Crystal, Symmetry, Functional, Remark, Result
cubic CdS (110)/trigonal CaCd2As2 (0001) interface, -, ML-r²SCAN+rVV10, this method failed a lab check, ideal work of separation (W_sep) 0.7 J/m²
SrMn2P2, P-31m, ML-r²SCAN+rVV10, -, predicted band gap 0.7 eV
a-In27Ge42Se31, -, ML-r²SCAN with HSE06's shift, a learned potential made the glass; this method failed a lab check, predicted Tauc band gap 0.4 eV
a-HfCaO3/InGaP2, -, ML-r²SCAN with hybrid band edges, a learned potential made the glass; this method failed a lab check, conduction-edge offset (HfCaO3 minus InGaP2) 2.0 eV